1. amorphous Si₁₈.₅B₁₂.₄Ca₆.₈O₆₂.₃: ML-r2SCAN+rVV10 (remark: a learned potential made the glass) formation energy relative to the pure elements -2.9 eV atom⁻¹